These calculated values have been blurred a little, so none is exact.

[approximate r2SCAN] The W_sep (unrelaxed) for a-ZrO2 with a largely disordered Be3Nb metal gate (remark: a learned potential made the glass) is about 3.2 J m-2.
Result for 1L Sb2Te3/Sb(0001), approximate r2SCAN+rVV10 level, Wad (unrelaxed): about 0.4 J m-2.
With exchange and correlation described by approximate r2SCAN+rVV10, the Wad (unrelaxed) for 1L WSe2/Bi(01-12) is 0.12 J m-2.
Method: approximate r2SCAN; property: W_sep (unrelaxed); structure: a-Al2O3 with a Pt3Cu metal gate (remark: a learned potential made the glass); value: about 1.08 J m-2.
For reference, the approximate r2SCAN W_sep (unrelaxed) for a-SiO2 with a Nb3Ta metal gate (remark: a learned potential made the glass) is 2.08 J m-2.
Result for 1L phosphorene/Ti2CCl2, approximate r2SCAN+rVV10 level, Wad (unrelaxed): about 0.09 J m-2.
Going by approximate r2SCAN+rVV10, the Wad (unrelaxed) for 1L arsenene/AuIn2(111) should be about 1.19 J m-2.
If you need the Wad (unrelaxed) for 1L PtS2/Ir(110), approximate r2SCAN+rVV10 gives 2.53 J m-2.
For reference, the approximate r2SCAN W_sep (unrelaxed) for crystalline Nb3Al on amorphous HfO2 with 4.5 O/nm² between them (remark: a learned potential made the glass) is about 3.0 J m-2.
The table lists the approximate r2SCAN W_sep (unrelaxed) for a-HfO2 with a Mg3Ti metal gate (remark: a learned potential made the glass) as 2.11 J m-2.
If approximate r2SCAN is used for Mo3Mn on amorphous Al2O3 (remark: a learned potential made the glass), the resulting W_sep (unrelaxed) is about 2.28 J m-2.
